# Machine-learning estimates

CoSi(110) on CdZnTe2(112) [zincblende (110)] by ML-r2SCAN+rVV10 (remark: this method failed a lab check) => work of separation 1.0 J/m²
SrHf0.25Sn0.75O3/LaScO3 on LaLuO3(001) by an ML model of a dielectric-dependent hybrid+SOC (remark: this method failed a lab check) => hole barrier from the first layer into the second -0.5 eV
K4UGe3Au9S15 (I-4) by ML-r²SCAN => shear modulus 7 GPa
monolayer PtS2 on Bi(0001) by ML-r2SCAN+rVV10 => unrelaxed work of separation 0.3 J/m²
SrBOF3 (P2_1/c), (101) face by ML-r²SCAN => ionization energy 7.8 eV
AuGa2–diamond(110) interface by ML-r²SCAN => interface energy 3.9 J/m²
melt-quenched amorphous Te0.76Si0.14Ge0.1 by ML-r2SCAN+D3 (remark: a learned potential made the glass) => formation energy 0.1 eV/atom
melt-quenched amorphous hafnium strontium aluminum oxynitride (Hf0.69Sr0.28Al0.03O1.097N0.406) by ML-r2SCAN+rVV10 (remark: a learned potential made the glass) => density 7.9 g/cm³
Li5GaO4 (Pbca), O vacancy by ML-HSE (remark: further charges may be stable) => transition level above valence band (+1/0) 2.9 eV
SbLiS3 (Cmc21), S on Li's site by ML-HSE (remark: further charges may be stable) => transition level above valence band (0/-1) 1.3 eV
CaMg7Ni2O10 (C2/m) by ML-HSE => estimated band gap 5.2 eV
P4mm PbTiO3(210) on P-3m1 Ge2Sb2Te5(0001) by ML-r2SCAN+rVV10 with HSE06 band edges => valence offset (film less substrate) -1.0 eV
NiSb(10-10)/SrCaGe(001) contact by ML-r2SCAN+rVV10 with HSE06 band edges (remark: this method failed a lab check) => electron barrier 0.7 eV
In0.5Al0.1875Ga0.3125As/InAsP (81.25% P) on In0.3125Al0.6875As(001) by ML-HSE06+SOC (remark: this method failed a lab check) => hole barrier from the first layer into the second 0.2 eV
MgBeIrZn (F-43m) by ML-r2SCAN, quasi-harmonic to first order => mean linear thermal expansion at 300 K by r2SCAN 14 10⁻⁶/K
La4COS2 (P2/m) by ML-r²SCAN => formation energy -2.1 eV/atom